Surrogate-model predictions

P63/mmc Ti2AlC(0001) on Pca21 HfO2(100); ML-predicted r2SCAN+rVV10 (remark: this method failed a lab check: work of separation); work of separation per unit area 2.8 J/m^2
Cmcm ScGe(001) on C2/c Ta6S(10-1); ML-predicted r2SCAN+rVV10; work of separation per unit area 2.71 J/m^2
InAs(110)/RbSmSe2(10-14) interface; ML-predicted r2SCAN+rVV10; work of separation per unit area 0.42 J/m^2
Fd-3m ScNi2(111) on Fm-3m Xe(111); ML-predicted r2SCAN+rVV10 (remark: this method failed a lab check: work of separation); work of separation per unit area 0.3 J/m^2
Pnma Ir3Si4(100) on Cmcm VB(010); ML-predicted r2SCAN+rVV10; work of separation per unit area 4.78 J/m^2
HfC(100)/GaO2H(100) interface; ML-predicted r2SCAN+rVV10 (remark: this method failed a lab check: work of separation); work of separation per unit area 0.7 J/m^2
MoSi2(001)/Sc3InN(100) interface; ML-predicted r2SCAN+rVV10; work of separation per unit area 3.67 J/m^2
Ti3Al(10-10)/NbGa3(101) interface; ML-predicted r2SCAN+rVV10; work of separation per unit area 3.92 J/m^2
Fm-3m Rh2P(111) on P63/mmc Pm(0001); ML-predicted r2SCAN+rVV10; work of separation per unit area 3.23 J/m^2
Sn(101)/TlI(010) interface; ML-predicted r2SCAN+rVV10 (remark: this method failed a lab check: work of separation); work of separation per unit area 0.4 J/m^2
C2/m CuAl(001) on P-4m2 InGaP2(001) [zincblende (100)]; ML-predicted r2SCAN+rVV10 (remark: this method failed a lab check: work of separation); work of separation per unit area 1.72 J/m^2
NiS(10-11)/NiSi2(111) interface; ML-predicted r2SCAN+rVV10; work of separation per unit area 1.6 J/m^2
Fm-3m TiN(100) on I-42d CuAlTe2(001); ML-predicted r2SCAN+rVV10 (remark: this method failed a lab check: work of separation); work of separation per unit area 0.58 J/m^2
YSi(010)/LiI(111) interface; ML-predicted r2SCAN+rVV10 (remark: this method failed a lab check: work of separation); work of separation per unit area 0.82 J/m^2
P63/mmc Ti3AlC2(0001) on P4/nmm NdOBr(001); ML-predicted r2SCAN+rVV10 (remark: this method failed a lab check: work of separation); work of separation per unit area 0.91 J/m^2
c-BN(110)/RbHoO2(10-14) interface; ML-predicted r2SCAN+rVV10; work of separation per unit area 0.98 J/m^2
Ca(100)/Ta2Si(211) interface; ML-predicted r2SCAN+rVV10; work of separation per unit area 2.17 J/m^2
I4/mcm Hf2Si(211) on C2/m Ga2O3(100); ML-predicted r2SCAN+rVV10 (remark: this method failed a lab check: work of separation); work of separation per unit area 1.58 J/m^2
I-4 ZnGa2Se4(100) on F-43m ZnS(110); ML-predicted r2SCAN+rVV10; work of separation per unit area 0.19 J/m^2
Mo(110)/Hf2S(10-10) interface; ML-predicted r2SCAN+rVV10; work of separation per unit area 3.73 J/m^2
Mg2Si(110)/ZnSnSb2(110) interface; ML-predicted r2SCAN+rVV10; work of separation per unit area 1.48 J/m^2
K(100)/SrWO4(001) interface; ML-predicted r2SCAN+rVV10 (remark: this method failed a lab check: work of separation); work of separation per unit area 0.42 J/m^2
β-W(110)/NdPdBi(110) interface; ML-predicted r2SCAN+rVV10 (remark: this method failed a lab check: work of separation); work of separation per unit area 3.18 J/m^2
SrMoO3(110) with a CuAu(101) overlayer; ML-predicted r2SCAN+rVV10 (remark: this method has passed no lab check, and failed one on pairs that react); interface separation energy 1.25 J/m^2
ScAs(100)/cubic CdSe(100) interface; ML-predicted r2SCAN+rVV10 (remark: this method failed a lab check: work of separation); work of separation per unit area 0.51 J/m^2
SrF2(110)/SiS2(010) interface; ML-predicted r2SCAN+rVV10; work of separation per unit area 0.22 J/m^2
K2PtS2(001)/BaBr2(100) interface; ML-predicted r2SCAN+rVV10; work of separation per unit area 0.28 J/m^2
BaF2(111)/InAs(110) interface; ML-predicted r2SCAN+rVV10; work of separation per unit area 0.29 J/m^2
TaB(101) with a CuPd(110) overlayer; ML-predicted r2SCAN+rVV10 (remark: this method has passed no lab check, and failed one on pairs that react); interface separation energy 3.83 J/m^2
Al(100)/NbB2(10-11) interface; ML-predicted r2SCAN+rVV10; work of separation per unit area 2.46 J/m^2
NiSi(210) with an Au(111) overlayer; ML-predicted r2SCAN+rVV10 (remark: this method has passed no lab check, and failed one on pairs that react); interface separation energy 2.55 J/m^2
MoO2(010) with a Ga(010) overlayer; ML-predicted r2SCAN+rVV10 (remark: this method has passed no lab check, and failed one on pairs that react); interface separation energy 1.36 J/m^2